crystal  symmetry  system  functional  remark  result
Y(0001) on an Al₂O₃(0001) (corundum structure) substrate  -  -  ML-r2SCAN+rVV10 with HSE06 band edges  -  Schottky barrier Φn 3.21 eV
Ca₃Mg₂CdGe₆As₁₂  P4̄3m, no. 215  V_As, optimal growth conditions for forming the defect  ML-r2SCAN+rVV10 with HSE06 band edges  further charges may be stable  defect formation enthalpy with the Fermi energy at midgap 1.57 eV